Approximate values: calculated results with some random noise added.

Approximate HSE06 hybrid DFT | the complex formed by a vacant S site and an O atom occupying a S lattice site in tungstenite (WS2) (#194) | binding energy (positive if they attract) (O_S(0) + v_S(0) → O_S–v_S(0)) | -0.14 eV
Note that the approximate HSE06 hybrid DFT migration barrier (in all three dimensions) for B migration by the interstitial mechanism in GaP (F-43m, zinc-blende, charge -1) is about 0.96 eV.
Evaluating the transition level above valence band (0/-1) for the complex formed by a native Si interstitial and a substitutional In impurity in diamond cubic Si (#227) (remark: at or just beyond a band edge in HSE06) with approximate r2SCAN meta-GGA gives 1.2 eV.
In approximate HSE06 with spin–orbit coupling (Ansatz), the shift of the electron barrier associated with the B-doped a-Ti0.50Si0.50/Si contact (sample 10, dopant on Si site 2 in plane 2, with 4 Si neighbors) is about 0.40 eV.
For the complex formed by a lattice vacancy and a substitutional O impurity in cubic diamond (C), the approximate r2SCAN meta-GGA binding energy (positive if they attract) (O_C(0) + v_C(-1) → O_C–v_C(-1)) is 4.3 eV.
[approximate r2SCAN meta-GGA] The metastable transition level above valence band (+5/+4) for the complex formed by a Sn atom occupying an In lattice site and a N atom occupying an O lattice site in cubic In2O3 (remark: N_O–Sn_In(+5) has rearranged away from the named sites; the host may rearrange around N_O–Sn_In(+5); N_O–Sn_In(+5) may not be converged) is -0.69 eV.
For Co diffusing interstitially in bulk 2H-WSe2 (q = +1, unpaired electrons: 2), we find the approximate r2SCAN meta-GGA upper bound on the migration barrier (in all three dimensions) to be about 2.63 eV.
Approximate HSE06 hybrid DFT predicts the binding energy (positive if they attract) (between neutral defects) for Nb on W's site next to O on S's site in 2H-WS2 (P63/mmc) to be about 0.20 eV.
For the electron barrier from the first layer into the second of the In0.3125Ga0.6875N–In0.125Ga0.875N heterointerface, strained to ZnO (0001), approximate HSE06 with spin–orbit coupling yields 0.71 eV.
Approximate HSE06 hybrid DFT predicts the binding energy (positive if they attract) (between neutral defects) for the complex formed by a Ge atom occupying an Al lattice site and a C atom occupying an Al lattice site in alpha-Al2O3 (#167) to be 2.21 eV.
The approximate r2SCAN meta-GGA prediction for the upper bound on the migration barrier (in all three dimensions) of Sb migration by the interstitial mechanism in SnO2 (P42/mnm, rutile, charge +5) (remark: In r2SCAN a form with the displaced host atom further from the guest, or the host further rearranged, lies up to 0.4 eV below the lowest compact form) is 2.2 eV.
Our approximate HSE06 with spin–orbit coupling estimate of the shift of the electron barrier for the S dopant occupying Si site 1 in plane 1 of an amorphous Ti0.62Si0.38 contact to Si (2 Ti and 5 Si nearest neighbors, sample 2) is -0.11 eV.
The approximate r2SCAN with HSE06 band edges result for the hole barrier of the YNi–6H-SiC(000-1) interface (remark: this method failed its lab check) is 1.37 eV.
For a system consisting of S on O's site next to Y on Hf's site in monoclinic HfO2 (P21/c) (remark: a level of S_O–Y_Hf may be missing), the approximate HSE06 hybrid DFT metastable transition level above valence band (+1/0) is about 2.6 eV.
Result for the SrMg2As2(0001)/TeO2(110) heterojunction, approximate r2SCAN+rVV10 with HSE06 band edges level, conduction offset (film less substrate): -0.06 eV.
